Compound  Symmetry  Theory  Remark  Result
amorphous Nb66B28Hf6 oxide  -  ML-r2SCAN with HSE06's shift  a learned potential made the glass; this method failed a lab check  predicted optical gap E_opt from Tauc extrapolation 4.27 eV
amorphous Ge25Se35S40 (at.%)  -  ML-r2SCAN+rVV10  a learned potential made the glass  mass per unit volume 3.28 g/cm3
interface between Pb (001) and SiO2 (110) (rutile type)  -  ML-r2SCAN+rVV10  this method failed a lab check  W_sep 0.45 J m⁻²
Al27STe26  F-43m  ML-HSE06  -  predicted VBM–CBM gap 0.78 eV